Q: What does ML-r2SCAN meta-GGA give for C₇H₁₁NO₄S (space group I-4) (remark: without LO-TO splitting)?
A: The top zone-centre optical mode is 3236 1/cm.